# A fitted model's guesses for known or invented materials (not simulated directly)

Compound	Symmetry	Case	Functional	Ionization energy [eV]
Zn10AlGa3O16	P2/m	(115) surface	ML-r2SCAN meta-GGA	6.04
K₃YbSi₂O₇(0001) surface	P6₃/mcm, no. 193	-	ML-r2SCAN meta-GGA	3.74
Be₂GeTa₂O₉(11-20) surface	R3c, no. 161	-	ML-r2SCAN meta-GGA	7.93
C₁₄H₉ClN₄O₂(20-1) surface	P2₁, no. 4	-	ML-r2SCAN+rVV10	5.64